ML-r2SCAN meta-GGA gives Zr₄WGe₃ (zirconium tungsten germanide) (P4/mmm) a L* of 77.0.
ML-HSE06 with spin–orbit coupling predicts that Al0.6875Ga0.3125P/In0.1875Al0.8125As0.5Sb0.5 on GaSb(110) has an estimated Eg(In₀.₁₈₇₅Al₀.₈₁₂₅As₀.₅Sb₀.₅) of 1.38 eV.